# Properties predicted by machine learning for real and hypothetical materials (not calculations)

- tetragonal Ca3Ag2InHg6 (space group I4/m): ML-r²SCAN rms electron group velocity at EF 7.28 ×10⁵ m/s
- CaMg3Nb6Zn2Sn3 (space group P4mm): ML-r²SCAN rms electron group velocity at EF 3.78 ×10⁵ m/s
- tetragonal Nb2RuB2 (space group P4/mnc): ML-r²SCAN rms electron group velocity at EF 3.00 ×10⁵ m/s
- orthorhombic Zr4Sn (space group Imma): ML-r²SCAN rms electron group velocity at EF 2.21 ×10⁵ m/s
- tetragonal PtRu4Zn5 (space group P4/mmm): ML-r²SCAN rms electron group velocity at EF 4.95 ×10⁵ m/s
- monoclinic Ga2InGe2 (space group C2/m): ML-r²SCAN rms electron group velocity at EF 8.8 ×10⁵ m/s
- monoclinic Pd5N (space group C2/m): ML-r²SCAN rms electron group velocity at EF 3.07 ×10⁵ m/s
- cubic Sc2CuRh (space group Fm-3m): ML-r²SCAN rms electron group velocity at EF 5.61 ×10⁵ m/s
- triclinic CaV2Zn8InPd2 (space group P1): ML-r²SCAN rms electron group velocity at EF 3.01 ×10⁵ m/s
- Sr6NbV2GaNi2 (space group I-42m): ML-r²SCAN rms electron group velocity at EF 2.18 ×10⁵ m/s
- tetragonal TiVH3Os2 (space group P4mm): ML-r²SCAN rms electron group velocity at EF 4.44 ×10⁵ m/s
- hexagonal La2Ru3Al6 (space group P-62m): ML-r²SCAN rms electron group velocity at EF 3.68 ×10⁵ m/s
- Hf7NiC5 (space group Cmcm): ML-r²SCAN rms electron group velocity at EF 3.98 ×10⁵ m/s
- Mg8Fe2Re2B21 (space group Immm): ML-r²SCAN rms electron group velocity at EF 3.35 ×10⁵ m/s
- tetragonal SrLaSi4 (space group I-4m2): ML-r²SCAN rms electron group velocity at EF 6.18 ×10⁵ m/s
- TiMo4Cu4Si4 (space group I4/m): ML-r²SCAN rms electron group velocity at EF 2.80 ×10⁵ m/s
- triclinic Ta16Ti3Nb3SbPb (space group P-1): ML-r²SCAN rms electron group velocity at EF 2.10 ×10⁵ m/s
- orthorhombic TaNb3V2Si3Sn9 (space group Pmmm): ML-r²SCAN rms electron group velocity at EF 3.71 ×10⁵ m/s
- monoclinic Pd2Au6Bi (space group C2/m): ML-r²SCAN rms electron group velocity at EF 7.50 ×10⁵ m/s
- hexagonal Zr3NiAl2Cu3 (space group P-62m): ML-r²SCAN rms electron group velocity at EF 2.75 ×10⁵ m/s
- orthorhombic AgPd6O2 (space group Fmmm): ML-r²SCAN rms electron group velocity at EF 3.45 ×10⁵ m/s
- tetragonal SrTiSb (space group I4/mmm): ML-r²SCAN rms electron group velocity at EF 2.87 ×10⁵ m/s
- trigonal PrZnBMo4Pb (space group P-3m1): ML-r²SCAN rms electron group velocity at EF 3.39 ×10⁵ m/s
- tetragonal Mg2CrRu5B2 (space group P4/mbm): ML-r²SCAN rms electron group velocity at EF 3.41 ×10⁵ m/s
- tetragonal Hf2NbK5B2 (space group P4/mbm): ML-r²SCAN rms electron group velocity at EF 2.68 ×10⁵ m/s
- cubic Tb4Rh7Sb6 (space group Im-3m): ML-r²SCAN rms electron group velocity at EF 2.99 ×10⁵ m/s
- Mg4Ta8FeRe3Ru6 (space group P4/mmm): ML-r²SCAN rms electron group velocity at EF 4.01 ×10⁵ m/s
- cubic Ta2CoSnRh9 (space group F-43m): ML-r²SCAN rms electron group velocity at EF 3.69 ×10⁵ m/s
- YHf2Re6 (space group I41/amd): ML-r²SCAN rms electron group velocity at EF 2.91 ×10⁵ m/s
- hexagonal TiCu6Ga6 (space group P6/mmm): ML-r²SCAN rms electron group velocity at EF 5.89 ×10⁵ m/s
- monoclinic Ru3IrTe8 (space group P2/m): ML-r²SCAN rms electron group velocity at EF 3.32 ×10⁵ m/s
- ThNiAg (space group Cmcm): ML-r²SCAN rms electron group velocity at EF 4.33 ×10⁵ m/s